- Ca4La7YO16 (#10), Ca vacancy hopping, ion charge: 2, path: the easiest: ML-r2SCAN on a learned potential's paths migration barrier 1.33 eV
- GaAl3P4 (#164), interstitial Al (Al_i) diffusion, ion charge: 3, path: the easiest: ML-HSE06 on a learned potential's paths migration barrier 1.23 eV
- SrScO (P2/c), O migration by the vacancy mechanism, path: the easiest: ML-r2SCAN on a learned potential's paths migration barrier 1.92 eV
- CoBO3 (R-3c), B migration by the vacancy mechanism, charge: 2, path: the easiest: ML-r2SCAN+U on a learned potential's paths migration barrier 3.05 eV